Estimated by a model fitted to DFT

## δ-NbN(100)/Rh(111) interface
ML-predicted r²SCAN+rVV10 results
ideal work of separation: 3.88 J/m²

## IrGe(101)/Ba₂HfS₄(001) interface
ML-predicted r²SCAN+rVV10 results
remark: this method failed a lab check: work of separation
ideal work of separation: 0.84 J/m²

## TiN(001) on GaPO4(01−12) (berlinite structure)
ML-predicted r²SCAN+rVV10 results
remark: this method failed a lab check: a work of adhesion's change between two substrates
ideal work of separation: 0.81 J/m²

## Pbcn V2C(010) on P-3m1 BaMg2Sb2(10-11)
ML-predicted r²SCAN+rVV10 results
remark: this method failed a lab check: work of separation
ideal work of separation: 1.74 J/m²

## AlInAs₂(100) [zincblende (110)]/ZnSe(100) interface
ML-predicted r²SCAN+rVV10 results
ideal work of separation: 0.7 J/m²

## TaSe₃(001)/NbAs(001) interface
ML-predicted r²SCAN+rVV10 results
ideal work of separation: 3.37 J/m²

## Hf₃AlN(001)/MgO(100) interface
ML-predicted r²SCAN+rVV10 results
remark: this method failed a lab check: work of separation
ideal work of separation: 0.87 J/m²

## PrMg(110)/MnIr(110) interface
ML-predicted r²SCAN+rVV10 results
ideal work of separation: 3.12 J/m²

## Nb(100)/ScAlO₃(100) interface
ML-predicted r²SCAN+rVV10 results
remark: this method failed a lab check: work of separation
ideal work of separation: 2.13 J/m²

## Pd(111)/TaB(010) interface
ML-predicted r²SCAN+rVV10 results
ideal work of separation: 5.48 J/m²

## MoP₂(010)/MgNb₂O₆(110) interface
ML-predicted r²SCAN+rVV10 results
remark: this method failed a lab check: work of separation
ideal work of separation: 0.45 J/m²

## HfSi(111)–Sb(0001) interface
ML-predicted r²SCAN+rVV10 results
remark: this method has passed no lab check, and failed one on pairs that react
ideal work of separation: 1.08 J/m²